Machine-learning estimates, not calculations

Fe (110) (Im-3m) grown on TeO2 (100) (P41212) was studied in ML-r²SCAN+rVV10 (remark: this method failed a lab check: work of separation), where its work of separation equals 1.45 J/m². Within ML-r²SCAN+rVV10, YbPd (110) (Pm-3m) grown on CuS (0001) (P63/mmc) is found to have a work of separation of 2.47 J/m². Pt3Te4 (0001) (R-3m) grown on PtP2 (100) (Pa-3) was studied in ML-r²SCAN+rVV10 (remark: this method failed a lab check: work of separation), where its work of separation equals 0.81 J/m². Within ML-r²SCAN+rVV10, Pa-3 SrN2O6(100) on I4/mmm Sr2TiO4(001) is found to have a work of separation of 0.44 J/m². Nb (100) (Im-3m) grown on SnS (100) (Pnma) was studied in ML-r²SCAN+rVV10 (remark: this method failed a lab check: work of separation), where its work of separation equals 2.66 J/m². Within ML-r²SCAN+rVV10, Cr3Si (100) (Pm-3n) grown on Fe (100) (Im-3m) is found to have a work of separation of 4.47 J/m². Within ML-r²SCAN+rVV10, TbAsO4 (100) (I41/amd) grown on KNdS2 (0001) (R-3m) is found to have a work of separation of 0.37 J/m². Within ML-r²SCAN+rVV10, LaAlO3 (100) (Pm-3m) grown on NaLuS2 (10-14) (R-3m) is found to have a work of separation of 1.6 J/m². Within ML-r²SCAN+rVV10, Fm-3m Fe3Al(100) on Fd-3m LaNi2(100) is found to have a work of separation of 3.17 J/m². Within ML-r²SCAN+rVV10, ZrN (100) (Fm-3m) grown on Ti3Al (10-10) (P63/mmc) is found to have a work of separation of 2.75 J/m². Ia-3 Dy2O3(110) on R-3m CaCN2(01-12) was studied in ML-r²SCAN+rVV10, where its work of separation equals 1.24 J/m². Within ML-r²SCAN+rVV10, TbZn (110) (Pm-3m) grown on LaLuO3 (001) (Pnma) (remark: this method failed a lab check: work of separation) is found to have a work of separation of 1.83 J/m².